These calculated values have been blurred a little, so none is exact.

The approximate r²SCAN value of the migration barrier ΔE_m in all three dimensions (upper limit) for Zn_i diffusion in yttrium fluoride YF3 (No. 62, orthorhombic, net charge 0) is about 0.62 eV.
Within the approximate r²SCAN approximation, the metastable trap level E_t − E_v (0/+) for gallium replacing aluminum adjacent to zirconium replacing aluminum (Ga_Al–Zr_Al) in α-Al2O3 takes the value 5.75 eV.
In this work, the partition energy in AlAs relative to GaAs for the Bi-on-As substitutional defect at the interface of AlAs on (001)-oriented GaAs (1.56×10¹⁴ per cm²) at the approximate r²SCAN level is 0.32 eV.
The approximate r2SCAN+rVV10 work of interfacial separation per unit area for the MnP-structured NiGe (210)–Na (110) interface is 1.18 J/m².
If approximate HSE is used for substitutional zinc adjacent to iron at an interstitial site (Zn_Si–Fe_i) in c-Si (remark: at or just beyond a band edge in HSE06), the resulting trap depth E_c − E_t (0/+) is about 0.94 eV.
In the approximate HSE06 (VASP, unrelaxed) description of P replacing Si in atomic plane 1 of the interface between amorphous Ti0.50Si0.50 and Si (site 5, coordinated to 1 Ti and 4 Si, wide sample 6), the dopant segregation energy referenced to the bulk is -0.48 eV.
Result for Be on Ga's site next to a vacancy of Sb in zinc-blende GaSb (F-43m) (remark: v_Sb can rearrange into a lower defect), approximate HSE level, complex binding energy for neutral defects (positive = bound): 0.81 eV.
With approximate HSE, the complex binding energy for neutral defects (positive = bound) for boron replacing silicon adjacent to fluorine at an interstitial site (B_Si–F_i) in 4H-SiC (remark: B_Si–F_i can rearrange into a lower defect) is 3.49 eV.
Applied to hafnium replacing aluminum adjacent to zinc replacing aluminum (Hf_Al–Zn_Al) in corundum (Al2O3) (remark: Hf_Al–Zn_Al(-2) is lower with its parts further apart), approximate HSE gives the trap depth E_c − E_t (2−/−) as about 0.53 eV.
